Machine-learning estimates for possibly hypothetical materials:

At the ML-r²SCAN+rVV10 level, a film of face-centered cubic Ac (111) on monoclinic Te2O5 (001), coincidence cell 3 (remark: this method failed a lab check) shows a work of separation of 5.05 J/m2.
At the ML-r²SCAN+rVV10 level, a film of cubic BaF2 (111) on cubic ZnTe (100) (remark: this method failed a lab check) shows a work of separation of 0.45 J/m2.
According to ML-r²SCAN+rVV10, a film of rhombohedral LiCoO2 (10-14) on cubic GaAs (110) (remark: this method failed a lab check) has a work of separation of 0.76 J/m2.
At the ML-r²SCAN+rVV10 level, a film of hexagonal K3Sb (0001) on orthorhombic Ag2BaSnS4 (010) (remark: this method failed a lab check) shows a work of separation of 0.42 J/m2.
According to ML-r²SCAN+rVV10, a film of cubic InAs (110) on trigonal GaPO4 (0001) (remark: this method failed a lab check) has a work of separation of 1.12 J/m2.
At the ML-r²SCAN+rVV10 level, Pm-3m NbIr3(111) on Pnma La2TiO5(001) (remark: this method failed a lab check) shows a work of separation of 1.81 J/m2.
According to ML-r²SCAN+rVV10, a film of hexagonal TiSe (10-10) on orthorhombic Ir2Si (010) (remark: this method failed a lab check) has a work of separation of 2.55 J/m2.
According to ML-r²SCAN+rVV10, a film of tetragonal Zr5Te4 (110) on cubic SrO (100) (remark: this method failed a lab check) has a work of separation of 0.77 J/m2.
According to ML-r²SCAN+rVV10, a film of cubic TiC (100) on cubic C (110) (remark: this method failed a lab check) has a work of separation of 2.98 J/m2.
According to ML-r²SCAN+rVV10, a film of hexagonal BN (0001) on tetragonal Sr2ZnN2 (001) (remark: this method failed a lab check) has a work of separation of 0.39 J/m2.
At the ML-r²SCAN+rVV10 level, a film of rhombohedral RbTmO2 (0001) on rhombohedral AlF3 (01-12) (remark: this method failed a lab check) shows a work of separation of 0.27 J/m2.
At the ML-r²SCAN+rVV10 level, a film of face-centered cubic Au (110) on tetragonal LuVO4 (100) (remark: this method failed a lab check) shows a work of separation of 0.65 J/m2.